Surrogate-model predictions

cubic yttrium oxide, Zr-on-Y substitution neighboring a Na-on-Y substitution (Zr_{Y}–Na_{Y}); ML-estimated HSE; binding energy E_b (positive means attraction) for (Na_{Y}-Zr_{Y})⁺ formed from Na_{Y}⁰ + Zr_{Y}⁺ 0.28 eV
HfZrO4 (Pc), Na on Zr's site next to a vacancy of Hf, an ordered alloy; estimated HSE; binding energy E_b (positive means attraction) for neutral pair from neutral constituents 1.48 eV
diamond cubic Si (Fd-3m), Se on Si's site next to interstitial Co; ML-estimated HSE; binding energy E_b (positive means attraction) for (Se_{Si}-Coᵢ)⁺ formed from Se_{Si}⁰ + Coᵢ⁺ 0.56 eV
c-indium oxide, O self-interstitial neighboring an interstitial Fe atom (Oᵢ–Feᵢ); estimated HSE; binding energy E_b (positive means attraction) for neutral pair from neutral constituents 1.65 eV
4H-silicon carbide, Zn-on-C substitution neighboring a Ga-on-C substitution (Zn_{C}–Ga_{C}); estimated HSE; binding energy E_b (positive means attraction) for (Ga_{C}-Zn_{C})⁻ formed from Ga_{C}⁻ + Zn_{C}⁰ 0.89 eV
hafnium oxide (Pca2₁), Na-on-Hf substitution neighboring a F-on-O substitution (Na_{Hf}–F_{O}); ML-estimated HSE; binding energy E_b (positive means attraction) for (F_{O}-Na_{Hf})⁴⁻ formed from F_{O}⁻ + Na_{Hf}³⁻ 0.42 eV
tetragonal tin monoxide, Ta-on-Sn substitution neighboring a Cu-on-Sn substitution (Ta_{Sn}–Cu_{Sn}); estimated HSE; binding energy E_b (positive means attraction) for (Cu_{Sn}-Ta_{Sn})⁰ formed from Cu_{Sn}⁻ + Ta_{Sn}⁺ 0.37 eV
α-alumina, interstitial Ni atom neighboring a Ga-on-Al substitution (Niᵢ–Ga_{Al}); ML-estimated HSE; binding energy E_b (positive means attraction) for Fermi energy at the conduction band edge 0.75 eV
beta-silicon nitride, interstitial Na atom neighboring an interstitial K atom (Naᵢ–Kᵢ); ML-predicted HSE; binding energy E_b (positive means attraction) for (Kᵢ-Naᵢ)⁰ formed from Kᵢ⁺ + Naᵢ⁻ 1.52 eV
gallium phosphide, Ga vacancy neighboring a B-on-Ga substitution (V_{Ga}–B_{Ga}); estimated HSE; binding energy E_b (positive means attraction) for (B_{Ga}-V_{Ga})³⁻ formed from B_{Ga}⁰ + V_{Ga}³⁻ 0.08 eV
rutile tin dioxide, Ti-on-Sn substitution neighboring a Ta-on-Sn substitution (Ti_{Sn}–Ta_{Sn}); ML-HSE; binding energy E_b (positive means attraction) for (Ta_{Sn}-Ti_{Sn})⁺ formed from Ta_{Sn}⁺ + Ti_{Sn}⁰ 0.16 eV
germanium, interstitial Fe atom neighboring a substitutional Cr atom (Feᵢ–Cr_{Ge}); ML-HSE; binding energy E_b (positive means attraction) for Fermi energy at the conduction band edge 0.26 eV